Values estimated by a neural network for real and hypothetical materials (not simulated directly)

compound	space group	system	functional	remark	result
melt-quenched amorphous Si$_{0.54}$La$_{0.41}$Ti$_{0.05}$O$_{0.9}$N$_{0.6}$	-	-	ML-hybrid DFT (HSE06)	a learned potential made the glass	estimated gap with tail states 3.73 eV
RaSc$_2$F$_8$(100) surface	#12	-	ML-DFT (r2SCAN)	-	surface energy γ 0.47 J m⁻²
Cd9V4Sb2O24	P-3m1	-	ML-DFT (r2SCAN)	-	formation energy per atom -1.84 eV atom⁻¹
Al$_2$FeCu$_3$S$_3$O$_3$(20$\bar{1}$) surface	#9	-	ML-DFT (r2SCAN)	-	IP 5.35 eV
amorphous Ge25Si15Ga7Se29S24	-	-	an ML model of a learned potential	-	density 3.52 g/cm^3
ThGeS	#11	-	ML-DFT (r2SCAN)	-	K$_0$ 102 GPa
IrS$_2$	#47	-	ML-DFT (r2SCAN)	without LO-TO splitting	highest-frequency Γ mode without LO–TO splitting 450 cm-1
HfSe$_2$	#29	point defect $\mathrm{Nb_{Hf}}$	ML-PBE0	further charges may be stable	acceptor level (0/−) above E$_v$ 1.00 eV